{"formula": "Sr5In2Sb2As3N3", "sg": "P-3m1, trigonal", "xc": "ML-DFT (r2SCAN)", "r2SCAN gap without SOC [eV]": 0.21}
{"formula": "PrSBr", "sg": "P21/c, monoclinic", "xc": "ML-r²SCAN+rVV10 shifted to the HSE06 gap", "refractive index n (λ = 589 nm)": 2.35}